Surrogate-model predictions

We ran estimated HSE06 on C replacing a Sn atom next to a C_i interstitial in α-SnO (remark: shallow levels aren't counted) and found that its (+2/0) level measured from the valence band maximum is 0.58 eV.

We ran ML-estimated r2SCAN on Cu_int with charge -1 in BN (hexagonal) and found that its migration barrier is 0.11 eV.

When an interstitial Fe atom and Re on the Ga sublattice side by side in beta-Ga2O3 (C2/m) is calculated with ML-estimated HSE06 (remark: shallow levels aren't counted), the transition level above valence band (+2/+1) is 3.09 eV.

We ran surrogate HSE06 on a complex of In on the Hf site and a Co interstitial in monoclinic HfO2 (P21/c) and found that its complex binding energy, In_Hf(-1) + Co_i(+3) → In_Hf–Co_i(+2) is 1.11 eV.

We ran ML-predicted HSE06 on Zr substituting for Al as a nearest neighbour of Mn substituting for Al in wurtzite AlN (remark: shallow levels aren't counted) and found that its CBM-referenced depth of ε(+3/+2) is 5.57 eV.

When a Zn_Ge substitution beside B at a Ge site in zinc-blende SiGe (F-43m) (an ordered alloy) is calculated with ML-HSE06, the binding energy (positive if they attract) (between neutral defects) is -0.54 eV.

When Cl substituting for Se paired with Ga replacing a Se atom in sphalerite ZnSe is calculated with ML-predicted HSE06 (remark: shallow levels aren't counted), the transition level above valence band (+2/+1) is 0.28 eV.

When the nearest-neighbour configuration of one Ca atom in place of a host B atom and substitutional F on the As site in zinc-blende BAs is calculated with estimated HSE06, the binding energy, neutral complex from neutral partners is 3.24 eV.

We ran ML-HSE06 on Hf on the Ga sublattice paired with Cd substituting for Ga at nearest-neighbour distance in wurtzite GaN (P63mc) and found that its binding energy (positive if they attract) (Cd_Ga(0) + Hf_Ga(+1) → Cd_Ga–Hf_Ga(+1)) is 0.17 eV.

We ran ML-estimated r2SCAN on mobile interstitial As in charge state +1 in CaF2 (fluorite-type) and found that its migration barrier is 0.97 eV.

We ran estimated HSE06 on the nearest-neighbour pair of B occupying one Mg site and an interstitial Fe atom in rock-salt MgO and found that its charge-neutral pair binding energy is 1.99 eV.

We ran ML-HSE06 on the Ga_O-Hf_Si pair in α-quartz SiO2 and found that its binding energy (Fermi level at the conduction band's bottom) is 0.29 eV.